Properties predicted by machine learning for real and hypothetical materials (not simulated directly).

- Rb3Ag2F7 in Ccce: ML-DFT (r2SCAN) L* value 47.4
- Sc3AuS in Pnma: ML-DFT (r2SCAN) figure of merit ρλ along the optimal transport axis 18.7 ×10⁻¹⁶ Ω m²
- Sc4AuBiC2 in P-6m2: ML-DFT (r2SCAN) ratio of absorption cross-section to particle volume for a small sphere suspended in water at wavelengths of 700 to 1350 nm 7.39 μm²/μm³
- La2Fe2SnC in Immm: ML-DFT (r2SCAN) hydrostatic bulk modulus 74 GPa
- TiNbAl in P6_3/mmc: ML-DFT (r2SCAN) atomisation energy per atom 5.29 eV/atom
- Zr5Ge2Sb in I4/mcm: ML-DFT (r2SCAN) absorptive part of the interband relative permittivity at 0.75 eV 37.8
- CaSc2O4 in Pnma, for T = 300 K: ML-DFT (r2SCAN) wavenumber below which vibrational modes carry 90% of the heat current 273 1/cm
- Ba2CeThAs4 in Imma: ML-r2SCAN+rVV10 and r2SCAN hole polaron effective mass 0.62 m₀